- melt-quenched amorphous Sr-Hf-O (cation ratio Sr:Hf = 84:16): ML-r2SCAN+rVV10 (remark: a learned potential made the glass) modulus of elasticity in tension 59 GPa